# Predictions of a model fitted to DFT for possibly hypothetical materials (not simulated directly)

Formula; Space group; System; Functional; Remark; Result
monolayer α-In2Se3 (octahedral In down) on RuO2(110); -; -; ML-r2SCAN+rVV10; -; unrelaxed work of separation 0.48 J/m²
Cr1 Mg1 O6 Se1; P312; -; ML-r²SCAN; without LO-TO splitting; highest zone-center phonon frequency 735 cm-1
Na4TlIn3O8; P63; -; ML-r²SCAN; -; bulk modulus 96 GPa
Hf2 Pb3 S7; Pnma; -; ML-r2SCAN and r2SCAN+rVV10; -; static dielectric constant 44.2
Ca2 Mn1 O6 Zr1; P21/c; -; ML-r2SCAN+U and HSE06; -; static dielectric constant 25.4
Te1 Zr2; P63/mmc; (0001) slab; ML-r²SCAN; -; work function 4.70 eV
CsScSe2; C2/m; (001) surface; ML-r2SCAN+rVV10; -; surface energy 0.36 J/m2
ML BiOBr/As (0001); -; -; ML-r2SCAN+rVV10 with HSE06 band edges; this method failed a lab check; electron barrier -0.14 eV
ordered BaTe0.5Se2.5; Cmm2; -; ML-HSE06+D3; -; predicted band gap 1.17 eV
La2AuSb; Cmcm; -; ML-r2SCAN+rVV10; without LO-TO splitting; highest zone-center phonon frequency 138 cm-1
La7Zr10Ni7As25; Imm2; -; ML-r²SCAN; -; formation energy -1.15 eV/atom
amorphous Ga71Ta29 oxide; -; -; ML-r²SCAN; a learned potential made the glass; formation energy -2.51 eV/atom